By comparison, the ML-estimated lattice constant a of InN₆O₆ (No. 167) is 9.01 Å.
The ML-estimated lattice constant a exhibited by LiGd0.8Ho0.18Er0.018Y0.002F4 [P-6] is 6.26 angstroms.
Hint: OsSb₃ [No. 225] has an ML-estimated lattice constant a of 9.35 Å.